Properties predicted by machine learning for possibly hypothetical materials.

Q: What does ML-r2SCAN give for a neutral O vacancy in BaCuO2 [Cmcm] (O-rich)?
A: The formation energy is 2.64 eV.

Task: estimate the ML-r2SCAN result for a neutral Al vacancy in Al4La6O15 [R3] (Al-rich).
Answer: formation energy 10.92 eV

Task: estimate the ML-r2SCAN result for a neutral Au vacancy in Y3Sn3Pd5Au7 [P-6m2] (Au-rich).
Answer: formation energy 0.63 eV

Q: What does ML-r2SCAN give for a neutral P vacancy in LiSrP3O9 [P-1] (P-rich)?
A: The formation energy is 10.76 eV.

Task: estimate the ML-r²SCAN+U result for the neutral O vacancy (V<sub>O</sub>) in Ba<sub>2</sub>FeCrO<sub>5</sub> (barium iron chromium oxide) [P6<sub>3</sub>/mmc] (oxygen-rich environment).
Answer: formation energy 4.41 eV

Q: What does ML-r²SCAN+rVV10 give for the neutral Se vacancy (Vac<sub>Se</sub>) in V<sub>9</sub>W<sub>5</sub>Se<sub>24</sub> (vanadium tungsten selenide) [Pmm2] (selenium-rich environment)?
A: The formation energy is 2.77 eV.

Task: estimate the ML-r2SCAN result for a neutral Ag vacancy defect (Vac_Ag) in SmPd4Ag4 [I4/mmm] (Ag-rich).
Answer: formation energy 0.96 eV

Q: What does ML-r2SCAN give for the neutral As vacancy (V<sub>As</sub>) in Sm<sub>2</sub>ErYAs<sub>4</sub> (samarium erbium yttrium arsenide) [P2/m] (arsenic-rich environment)?
A: The formation energy is 3.39 eV.

Q: What does ML-r2SCAN give for a neutral Pd vacancy in CaPd2In [Pnma] (Pd-rich)?
A: The formation energy is 1.19 eV.

Task: estimate the ML-r2SCAN result for the neutral Ba vacancy (V<sub>Ba</sub>) in Ba<sub>5</sub>SiO<sub>4</sub>Cl<sub>6</sub> [C2/c] (barium-rich environment).
Answer: formation energy 9.54 eV

Task: estimate the ML-r²SCAN+rVV10 result for the neutral Y vacancy (V<sub>Y</sub>) in Ca<sub>3</sub>Y<sub>2</sub>Sb<sub>4</sub> (calcium yttrium antimonide) [Cmcm] (yttrium-rich environment).
Answer: formation energy 4.29 eV

Task: estimate the ML-r2SCAN result for the neutral C vacancy (V<sub>C</sub>) in YZr<sub>3</sub>C (yttrium zirconium carbide) [Pm-3m] (carbon-rich environment).
Answer: formation energy 2.33 eV

Q: What does ML-r2SCAN give for the neutral Al vacancy (V<sub>Al</sub>) in Y-Co-Al compound Y<sub>5</sub>Co<sub>2</sub>Al<sub>3</sub> [Cmcm] (aluminum-rich environment)?
A: The formation energy is 2.14 eV.

Task: estimate the ML-r2SCAN result for the neutral Ag vacancy (V<sub>Ag</sub>) in CsBa<sub>2</sub>Ag<sub>3</sub>Sn<sub>2</sub>Te<sub>8</sub> [P1] (silver-rich environment).
Answer: formation energy 0.50 eV

Task: estimate the ML-r2SCAN result for the neutral Ti vacancy (V<sub>Ti</sub>) in Ti-Ir-Cu compound Ti<sub>6</sub>IrCu [Pmna] (titanium-rich environment).
Answer: formation energy 1.83 eV

Task: estimate the ML-r²SCAN+rVV10 result for the neutral S vacancy (V<sub>S</sub>) in TaS<sub>2</sub>F<sub>6</sub> [P-1] (sulfur-rich environment).
Answer: formation energy 1.03 eV